Estimates, from a fitted model

compound | ML-estimated θ_D [K]
nickel germanide (Ni5Ge7) (I4mm) is 352
gold platinum telluride (Au0.29Pt0.71Te2) is 194
CuSr2SeO6 (I4/m) is 377
Mn-Pb compound MnPb2 is 150
FeSb is 315
Ga-Rh-Au compound GaRhAu (F-43m) is 245
cadmium zinc antimonide (Cd0.63Zn0.5Sb) is 201
CeGe3Ru (I4mm) is 278